Machine-learning estimates, not calculations

formula & system & functional & remark & result \\
\hline
monoclinic ZrO2 & B on Zr's site next to Ca on Zr's site & ML-estimated HSE06 & shallow levels aren't counted & energy of the 0/-1 transition below the conduction band bottom 4.2 eV \\
crystalline InGaZnO4, with Ga and Zn ordered in rows & complex of As at a Ga site and a Zn vacancy & estimated HSE06 & shallow levels aren't counted & distance of the +2/+1 level below the conduction band 2.48 eV \\
monoclinic HfO2 & F_O-P_Hf complex & estimated HSE06 & shallow levels aren't counted & CBM-referenced depth of ε(0/-2) 0.93 eV \\